Surrogate-model predictions

compound, space group, case, method, result
Cu2O, Pn-3m, S_O-Co_i complex, ML-estimated HSE06, binding energy (positive if they attract) (between neutral defects) 0.07 eV
alpha-quartz SiO2, P3221, calcium on the silicon site paired with substitutional phosphorus on the oxygen sublattice, estimated HSE06, "energy lowering upon pairing, Ca_Si(0) + P_O(+1) → Ca_Si–P_O(+1) 5.82 eV"
monoclinic HfO2, -, nearest-neighbour pair of the In_Hf substitutional defect and a single N interstitial, estimated HSE06, association energy for In_Hf(-1) + N_i(+2) → In_Hf–N_i(+1) 0.93 eV
monoclinic ZrO2, -, Hf on the Zr site next to Zn replacing a Zr atom, surrogate HSE06, defect-pair binding energy for Hf_Zr(0) + Zn_Zr(0) → Hf_Zr–Zn_Zr(0) 0.07 eV
germanium, -, Sn on Ge's site next to interstitial Fe, estimated HSE06, association energy for Sn_Ge(0) + Fe_i(+1) → Sn_Ge–Fe_i(+1) 0.04 eV
bulk 2H-MoS2, -, Li on Mo's site next to W on Mo's site, ML-estimated HSE06, stabilization energy of the pair in Li_Mo(-1) + W_Mo(0) → Li_Mo–W_Mo(-1) 0.03 eV
Si2N2O, Cmc21, Al_Si substitution paired with I in place of one O atom, estimated HSE06, binding energy (positive if they attract) (Al_Si(-1) + I_O(-1) → Al_Si–I_O(-2)) -0.29 eV
"hafnon, HfSiO4", -, Ge occupying one Hf site as a nearest neighbour of Y on the Si sublattice, ML-estimated HSE06, binding energy (positive if they attract) (Ge_Hf(0) + Y_Si(-1) → Ge_Hf–Y_Si(-1)) 0.83 eV
HfZrO4, Pc, "I_O substitutional defect paired with the Mn_i defect at nearest-neighbour distance, an ordered alloy", estimated HSE06, reaction energy gain for I_O(-1) + Mn_i(-2) → I_O–Mn_i(-3) 0.53 eV
β-Ga2O3, -, La occupying one Ga site as a nearest neighbour of Ge on the Ga sublattice, ML-estimated HSE06, neutral-state association energy 0.09 eV
diamond, -, P in place of one C atom next to Y in place of one C atom, ML-predicted HSE06, charge-conserving binding energy for P_C(+1) + Y_C(0) → P_C–Y_C(+1) -0.03 eV
wurtzite ZnO, P63mc, Sc_Zn-Si_Zn complex, ML-predicted HSE06, binding energy (positive if they attract) (Fermi level at mid-gap) -0.92 eV
rutile GeO2, P42/mnm, one Cl atom in an interstitial position next to La occupying one Ge site, ML-predicted HSE06, fixed-charge binding energy (q = -2) 0.44 eV
wurtzite AlN, P63mc, nearest-neighbour configuration of W substituting for Al and Nb at a site normally held by Al, ML-HSE06, stabilization energy of the pair in Nb_Al(+1) + W_Al(+1) → Nb_Al–W_Al(+2) 0.07 eV
anatase TiO2, -, interstitial Ni beside S on the O site, estimated HSE06, energy gain upon S_O(+2) + Ni_i(+2) → S_O–Ni_i(+4) -0.12 eV
zinc-blende CdTe, -, Fe at an interstitial site and the Li interstitial on neighbouring sites, ML-predicted HSE06, complex binding energy for total charge +2 -0.21 eV